Ta2SnTeO8 (Cmmm), neutral O vacancy, O-rich
functional: ML-r2SCAN+U
E_form: 3.51 eV

Y₉Pt₂ (Cmc2₁), neutral Y vacancy, at the Y-rich extreme
functional: ML-r²SCAN
E_form: 1.72 eV

MnPt (P4/mmm), neutral Pt vacancy, at the Pt-rich extreme
functional: ML-r²SCAN
E_form: 2.61 eV

GdPdIn (P6̄2m), neutral Gd vacancy, at the Gd-rich extreme
functional: ML-r²SCAN
E_form: 3.14 eV

PbMg₇Zn₅₆O₆₄ (Cm), neutral Zn vacancy, at the Zn-rich extreme
functional: ML-r²SCAN
E_form: 2.35 eV

CuSO₄ (C2/c), neutral O vacancy, at the O-rich extreme
functional: ML-r2SCAN+U
E_form: 2.48 eV

V₁₀Ge₇ (P3̄1m), neutral vanadium vacancy, at the V-rich extreme
functional: ML-r²SCAN
E_form: 1.28 eV

GaAl₄Sb₅ (Imm2), neutral Ga vacancy, at the Ga-rich extreme
functional: ML-r2SCAN+rVV10
E_form: 2.85 eV

Zr₂₆Ta₄Mo₂C₁₉N₁₃ (P4/mmm), neutral N vacancy, at the N-rich extreme
functional: ML-r²SCAN
E_form: 0.90 eV

Nb₂NiO₆ (P4₂/mnm), neutral O vacancy, at the O-rich extreme
functional: ML-r²SCAN
E_form: 5.38 eV

Ca₇NbAl₄₈Zn₁₆ (R3̄m), neutral Al vacancy, at the Al-rich extreme
functional: ML-r²SCAN
E_form: 0.08 eV

Ti₁₉FeNi₂Se₂₄ (P1̄), neutral Se vacancy, at the Se-rich extreme
functional: ML-r2SCAN+rVV10
E_form: 3.68 eV

ScPt₂In (Fm3̄m), neutral Pt vacancy, at the Pt-rich extreme
functional: ML-r²SCAN
E_form: 0.83 eV

Sb2PdY (Amm2), neutral Sb vacancy, Sb-rich
functional: ML-r²SCAN
E_form: 1.08 eV

Dy₂Si₂PtO₉ (P4/mmm), neutral O vacancy, at the O-rich extreme
functional: ML-r²SCAN
E_form: 2.90 eV

Zr3Fe2Si4 (P-62m), neutral Si vacancy, Si-rich
functional: ML-r²SCAN
E_form: 2.29 eV